Surrogate-model predictions

Calculations on TbAs(100)/CaAg(010) with ML-estimated r2SCAN+rVV10 yield an ideal work of separation (W_sep) of 1.27 J/m^2.
With ML-estimated r2SCAN+rVV10, we obtain for BAs(100)/KLaTe2(10-14) an ideal work of separation (W_sep) of 0.79 J/m^2.
Calculations on NaBiO3(0001)/IrF3(0001) with ML-estimated r2SCAN+rVV10 yield an ideal work of separation (W_sep) of 0.91 J/m^2.
Calculations on Sr(10-11)/ThN(100) with ML-estimated r2SCAN+rVV10 yield an ideal work of separation (W_sep) of 1.02 J/m^2.
With ML-estimated r2SCAN+rVV10, we obtain for Im-3m Fe(110) on Pm-3m BaNbO3(100) an ideal work of separation (W_sep) of 2.63 J/m^2.
With ML-estimated r2SCAN+rVV10, we obtain for Fm-3m YH2(111) on P-3m1 La2O2Se(0001) (remark: this method failed a lab check: work of separation) an ideal work of separation (W_sep) of 0.81 J/m^2.
Calculations on CoSn(0001)/BaAgP(11-20) with ML-estimated r2SCAN+rVV10 (remark: this method failed a lab check: work of separation) yield an ideal work of separation (W_sep) of 2.22 J/m^2.
Calculations on Nb5Se4(100)/YZn(100) with ML-estimated r2SCAN+rVV10 yield an ideal work of separation (W_sep) of 1.78 J/m^2.
With ML-estimated r2SCAN+rVV10, we obtain for TmTl(110)/t-ZrO2(001) (remark: this method failed a lab check: work of separation) an ideal work of separation (W_sep) of 1.88 J/m^2.
With ML-estimated r2SCAN+rVV10, we obtain for the Ti5Si3(10−10)/Al3Sc(111) interface (remark: this method has passed no lab check, and failed one on pairs that react) a separation work of 2.75 J/m^2.
Calculations on VB2(10-12)/ThTe(100) with ML-estimated r2SCAN+rVV10 yield an ideal work of separation (W_sep) of 4.18 J/m^2.
With ML-estimated r2SCAN+rVV10, we obtain for NbGa3(101)/PdHg(101) an ideal work of separation (W_sep) of 2.4 J/m^2.
With ML-estimated r2SCAN+rVV10, we obtain for body-centered cubic W(110)/AuSn(10-10) an ideal work of separation (W_sep) of 2.84 J/m^2.
Calculations on LuS(100)/ErSb(100) with ML-estimated r2SCAN+rVV10 yield an ideal work of separation (W_sep) of 1.08 J/m^2.
Calculations on Hf2Si(001)/VN(100) with ML-estimated r2SCAN+rVV10 yield an ideal work of separation (W_sep) of 3.97 J/m^2.
Calculations on Sc5Ge3(10-10)/PdTe(10-10) with ML-estimated r2SCAN+rVV10 yield an ideal work of separation (W_sep) of 2.54 J/m^2.
Calculations on Ta(100)/Co2B(101) with ML-estimated r2SCAN+rVV10 yield an ideal work of separation (W_sep) of 5.18 J/m^2.
With ML-estimated r2SCAN+rVV10, we obtain for C2221 Y3TaO7(110) on P-3m1 SnS2(0001) an ideal work of separation (W_sep) of 0.46 J/m^2.
Calculations on KErTe2(10-11)/LiI(100) with ML-estimated r2SCAN+rVV10 yield an ideal work of separation (W_sep) of 0.28 J/m^2.
With ML-estimated r2SCAN+rVV10, we obtain for PrCd(111)/hexagonal Co(0001) an ideal work of separation (W_sep) of 2.94 J/m^2.
Calculations on the B-ended ReB2(0001)/Ni(001) interface with ML-estimated r2SCAN+rVV10 (remark: this method has passed no lab check, and failed one on pairs that react) yield a separation work of 4.51 J/m^2.
Calculations on Pt2Ge3(100)/Au(100) with ML-estimated r2SCAN+rVV10 yield an ideal work of separation (W_sep) of 2.59 J/m^2.
Calculations on Pm-3m MgAu(110) on I-42d CuGaSe2(110) with ML-estimated r2SCAN+rVV10 (remark: this method failed a lab check: work of separation) yield an ideal work of separation (W_sep) of 1 J/m^2.
Calculations on Im-3m K(110) on P4/mmm FePt(001) with ML-estimated r2SCAN+rVV10 yield an ideal work of separation (W_sep) of 1.38 J/m^2.